| crystal | space group | case | method | remark | result |
|---|---|---|---|---|---|
| FrRbLi2Te2 | P-3m1 | - | ML-r2SCAN+rVV10 | - | hole effective mass mh* 1.00 mₑ |
| tin selenide monolayer/tungsten(100) | - | - | ML-r2SCAN+rVV10 | - | unrelaxed work of separation W_sep 4.53 J/m^2 |
| trigonal SbFeTeO₆ | P312 | germanium-on-antimony substitution (Ge(Sb)) | ML-r2SCAN with HSE06 band edges | further charges may be stable | E(+1/0) - E_VBM 0.51 eV |
| tetragonal CuLaAsO (1 0 2) surface | P4/nmm | - | ML-r2SCAN meta-GGA | - | work function 3.79 eV |
| tetragonal Cd₂Sr₂Ba₂CsH₅S₄ | I4/mmm | - | ML-r2SCAN meta-GGA | - | r2SCAN electronic dielectric constant 4.41 |
| trigonal Sn₂InNb₅ (11-21) surface | P321 | - | ML-r2SCAN meta-GGA | - | work function 4.11 eV |
| Ga₀.₈₁₂₅In₀.₁₈₇₅As/Al₀.₄₃₇₅In₀.₅₆₂₅P heterojunction, strained to InP (001) | - | - | ML-HSE06 with spin–orbit coupling | this method failed a lab check | VBO (In₀.₁₈₇₅Ga₀.₈₁₂₅As − In₀.₅₆₂₅Al₀.₄₃₇₅P) 0.63 eV |
| orthorhombic AlInLa | Pnma | neutral missing indium atom (V(In)), indium chemical potential at its upper limit | ML-r2SCAN meta-GGA | - | E_f 1.54 eV |
| cubic Ga₂MnLa₆ | Fm-3m | - | ML-r2SCAN meta-GGA | - | plasma frequency ωp 2.74 eV |
| orthorhombic C₄H₄O₃N₂ (0 0 1) surface | P2₁2₁2₁ | - | an ML model of the study of adsorption in HSE06+D4 (starting from r2SCAN's structures) | - | ΔE_H* (HSE06+D4) 0.28 eV |
| bilayer MoBr3 | - | - | ML-r2SCAN+rVV10 | this method failed a lab check | separation energy per unit area 0.212 J/m^2 |
| non-crystalline Ga₀.₁₈As₀.₁₇Te₀.₄₂Se₀.₂₃ | - | - | ML-r2SCAN meta-GGA | a learned potential made the glass | zero-frequency dielectric constant 19.7 |
| monoclinic MoNb₄O₁₃ | Pm | - | ML-r2SCAN meta-GGA | - | G 61 GPa |
| orthorhombic Ca₃Mn₂NbB₃ (1 0 1) surface | Pmma | - | ML-r2SCAN meta-GGA | - | work function 2.84 eV |
| monoclinic Pt₇OsRu₈VY₁₅ (1 0 0) surface | Cm | - | ML-r2SCAN meta-GGA | - | surface energy per unit area 1.43 J/m^2 |
| hexagonal Sn₂Be₆Co | P-62m | - | ML-r2SCAN meta-GGA | - | bulk modulus B0 99 GPa |